## Pb2Bi2Te4S [P-3m1]
ML-r2SCAN+rVV10 results
r2SCAN-BTE orientationally averaged lattice thermal conductivity at room temperature in the isotopically pure limit: 1.0 W m⁻¹ K⁻¹

## Li<sub>9</sub>K<sub>3</sub>S<sub>4</sub>F<sub>4</sub> [P4<sub>3</sub>32, cubic]
ML-r2SCAN+U results
G: 23 GPa

## PbTi<sub>0.5</sub>Sn<sub>0.5</sub>O<sub>3</sub>/PbTiO<sub>3</sub> interface, (001) orientation, at the in-plane lattice constant of PbSnO<sub>3</sub>
an ML model of a dielectric-dependent hybrid + SOC results
remark: this method failed a lab check
valence band lineup (PbSn<sub>0.5</sub>Ti<sub>0.5</sub>O<sub>3</sub> measured from PbTiO<sub>3</sub>): -0.3 eV

## non-crystalline Hf<sub>0.54</sub>La<sub>0.34</sub>Y<sub>0.12</sub>O<sub>1.77</sub>
ML-r2SCAN with HSE06's shift results
remark: a learned potential made the glass; this method failed a lab check
estimated optical band gap E<sub>g</sub> from the Tauc plot: 5.5 eV

## CaAg(001) [Cmcm]/HoTl(111) [Pm-3m]
ML-r2SCAN+rVV10 results
remark: this method failed a lab check
work per unit area to separate the interface into two free surfaces: 1.7 J/m²

## IrPt<sub>2</sub>Ca<sub>2</sub> [P4/mbm, tetragonal]
ML-DFT-r2SCAN results
formation enthalpy: -0.7 eV per atom

## amorphous Al78Zr22 oxynitride with 36% N
ML-DFT-r2SCAN results
remark: a learned potential made the glass
static dielectric constant ε<sub>0</sub>: 13

## In<sub>4</sub>Au<sub>3</sub>Sr<sub>2</sub>(0001) slab [P-62m, hexagonal]
ML-DFT-r2SCAN results
electron work function: 3.5 eV